Surrogate-model predictions for known or invented materials (not calculations).

With ML-r²SCAN+U and HSE06, we obtain for Ca₂Mn₃O₈ in No. 12 an electronic permittivity of 4.88.
Calculations on KIrSe2 in R-3m with ML-r2SCAN yield an electronic permittivity by r2SCAN of 9.1.
With ML-r²SCAN+U and HSE06, we obtain for NiTiGeO₅ in No. 9 an electronic permittivity of 4.42.
With ML-HSE06, we obtain for Ca₂FeN₂ in No. 2 an electronic permittivity of 6.29.
Calculations on Ba₃V₂Ga₃Ag₁₁Te₃Se₁₂ in No. 5 with ML-r²SCAN and HSE06 yield an electronic permittivity of 7.50.
Calculations on K₂TlP₂S₆ in No. 14 with ML-r2SCAN yield an electronic permittivity by r2SCAN of 4.37.
Calculations on BeGaAlSe4 in I-4 with ML-r2SCAN yield an electronic permittivity by r2SCAN of 6.10.
Calculations on HfSnO₄ in No. 109 with ML-r2SCAN yield an electronic permittivity of 4.21.
With ML-r2SCAN, we obtain for Rb₂BeSnSe₄ in No. 121 an electronic permittivity by r2SCAN of 4.89.
Calculations on Cu₂ZrI₆ in No. 7 with ML-r2SCAN yield an electronic permittivity by r2SCAN of 5.45.
Calculations on Sr₄Si₂GeSe₆ in No. 123 with ML-r2SCAN yield an electronic permittivity of 8.6.
With ML-r2SCAN, we obtain for Ca2Sc2O5 in Pbam an electronic permittivity by r2SCAN of 3.91.